orthorhombic LaMgNi2 (space group Pmma), (100) slab by an ML model of the study of adsorption in HSE06+D4 (starting from r2SCAN's structures) => adsorption energy ΔE_Cl calculated with HSE06+D4 -2.76 eV
monoclinic Ba2Sr(LaO3)2 (space group C2/c), (20-1) slab by ML-r2SCAN => ionization energy 3.95 eV
amorphous Ge34Te39Se27 by ML-r2SCAN+D3 (remark: a learned potential made the glass) => estimated E_g excluding tail states 1.09 eV
CrB2 (space group P6/mmm), B and Cr on each other's sites, charge: 0 by ML-r2SCAN => formation energy of a close antisite pair 6.35 eV
hexagonal CsGa3(SeO3)2F6 (space group P6_3mc), at 300 K by ML-r2SCAN => κ_lat without phonon-isotope scattering 1.89 W/m-K
Lu3Mn2S5 (space group Fm-3m) by ML-r2SCAN => average linear thermal expansion coefficient at 300 K 12.1 ppm/°C
LaRh2 on GaP(110) by ML-r2SCAN => interface energy -0.21 J/m2
Cu(111) on top of Si3N4(0001) (β-silicon nitride structure) by ML-r2SCAN+rVV10 with HSE06 band edges => n-type Schottky barrier height 3.81 eV
tetragonal aluminum telluride (space group I4_1md) by ML-r2SCAN and r2SCAN+rVV10 => clamped-ion dielectric permittivity ε(∞) 5.86
Sn(100) on top of WO3(001) (monoclinic tungsten trioxide type) by ML-r2SCAN+rVV10 with HSE06 band edges => n-type Schottky barrier height 0.21 eV
orthorhombic W2MoTe6 (space group Cmcm) by ML-r2SCAN => m_h* 1.00 mₑ
CuPd(110) on top of V-terminated V2AlC(0001) (211 MAX type) by ML-r2SCAN+rVV10 (remark: this method failed a lab check) => work of interfacial separation per unit area 4.87 J/m2
monoclinic Y2CdHg14Se16 (space group Pm) by ML-r2SCAN+rVV10 => estimated VBM–CBM gap 0.00 eV
tetragonal Ca3Mg5Ga7Pd4Pt3 (space group P4_2/n) by ML-r2SCAN => bulk modulus 86 GPa
triclinic CuInTiTe2Se (space group P-1) by ML-r2SCAN+rVV10 => estimated VBM–CBM gap 0.00 eV
a-Hf20.1Pb9.5Zr6.9O63.5 by ML-r2SCAN+rVV10 (remark: a learned potential made the glass) => volumetric mass density 8.36 g/cc
rhombohedral NaBa6Nb(BO3)6 (space group R-3) by ML-r2SCAN+rVV10 => shear modulus G 33.8 GPa
amorphous SiO2/HfO2 with an oxide layer of 75% Cs and 25% Be by ML-r2SCAN (remark: a learned potential made the glass; this method failed a lab check; the HfO2 is largely crystalline) => ΔVt -1.914 V
Pd(001) on top of Bi2O3(010) (bismite type) by ML-r2SCAN+rVV10 with HSE06 band edges => n-type Schottky barrier height 1.64 eV
LaIr5/AlGaAs2(001) metal-semiconductor junction by ML-r2SCAN with HSE06 band edges (remark: this method failed a lab check) => n-type Schottky barrier height 0.78 eV
Ti3AlC(100)/MnPS3(001) stack by ML-r2SCAN+rVV10 (remark: this method failed a lab check) => interface separation energy 1.94 J/m2
solid solution of tin in aluminum at a temperature of 850 K by ML-r2SCAN => ΔG_seg (bulk → GB) -0.65 eV
trigonal Li4MgGePd6C (space group P-3m1) by ML-r2SCAN+rVV10 => formation energy from the elements -0.44 eV atom⁻¹
monoclinic Ca6AlGa6Sn8Pd5 (space group C2/m) by ML-r2SCAN => shear modulus G 29.0 GPa